Approximate values from a learned model

At the ML-r2SCAN + spin-orbit coupling level, tetragonal AgK<sub>4</sub>Cl<sub>5</sub> in #87 shows a coefficient α of the SOC-induced valence-band spin splitting of 0.0000 eV Å.
At the ML-r2SCAN+rVV10 level, Li4Be3Sb in I4/mmm shows a cohesive energy of 2.61 eV/atom.